# Output of a DFT surrogate for possibly hypothetical materials

crystal, functional, remark, n-type barrier height [eV]
Fm-3m Cu(110) on R-3m NaYS2(0001), ML-r2SCAN+rVV10 with HSE06 band edges, this method failed a lab check, 0.99